Formula	Space group	Functional	Plasma frequency [eV]
Ni9Pt2Sn3Ta6	R-3m	ML-DFT-r2SCAN	1.96
Ni2RhTe2	P21/m	ML-DFT-r2SCAN	3.21
Ta4TiVW4	R-3m	ML-DFT-r2SCAN	4.97
BaIr2Si2	P4/nmm	ML-DFT-r2SCAN	3.90
GeO4Rh	I41md	ML-DFT-r2SCAN	0.72
Al5Mo	P6322	ML-DFT-r2SCAN	3.81
Cr4P3Y	P41212	ML-DFT-r2SCAN	1.24
Y5CrGa2	Pbam	ML-DFT-r2SCAN	1.67
Dy2Ge6Pd	Cmc21	ML-DFT-r2SCAN	3.39
La5Pd2Pt5	C2/m	ML-DFT-r2SCAN	2.91
Au4ZnIn	Imma	ML-DFT-r2SCAN	7.20
O4Sr2Tl	Pbam	ML-DFT-r2SCAN	1.47
Ba2Eu4O11Pt2Zr2	Cmmm	ML-DFT-r2SCAN	1.07
Ag2AuNi15Sb6	P4mm	ML-DFT-r2SCAN	3.53
B2LaPt2Sr	Cm	ML-r2SCAN+rVV10	3.20
NiRhSm2	P21/m	ML-DFT-r2SCAN	3.88
Ga3Pd4Pt9V2	P-4m2	ML-DFT-r2SCAN	2.79
Al6Ba2GePd	R-3m	ML-DFT-r2SCAN	2.71
AuRuY2	Fm-3m	ML-DFT-r2SCAN	5.52
Y2CuAl2	P6122	ML-DFT-r2SCAN	2.61
As4Ca2Hg3Zn	P-4m2	ML-DFT-r2SCAN	2.01
BiMg6Pd3Sc2	P4/mmm	ML-DFT-r2SCAN	4.04
Ti9Co13Cu12Pt24	P4/mbm	ML-DFT-r2SCAN	2.73
Hf6P2Sr	Pa-3	ML-DFT-r2SCAN	2.24
Co2Fe3Pt3	Immm	ML-DFT-r2SCAN	5.61
Al3La2Zn	Fmmm	ML-DFT-r2SCAN	2.93
Y2PtAl2	C2/m	ML-DFT-r2SCAN	2.86
AsSe	R-3m	ML-r2SCAN+rVV10	0.71
AlGa2Zr5	I4/mcm	ML-DFT-r2SCAN	2.35
Ba2SnZn5	Cmcm	ML-DFT-r2SCAN	2.59
La2P7Pd12	P-6	ML-DFT-r2SCAN	2.18
AlGe3Pd4	Cm	ML-DFT-r2SCAN	4.75